Machine-learning estimates, not calculations

## diamond-cubic carbon, diffusion of interstitial Ni, q=+2
ML-predicted DFT (r2SCAN) results
migration barrier: 2.35 eV